These calculated values have been blurred a little, so none is exact

monoclinic HfO2 (P21/c), Sn on Hf's site next to interstitial N by approximate DFT-HSE06 (remark: N_i can rearrange into a lower defect) → E_b (isolated defects minus complex) for (Sn_Hf–N_i)⁰ formed from Sn_Hf⁰ + N_i⁰ 0.69 eV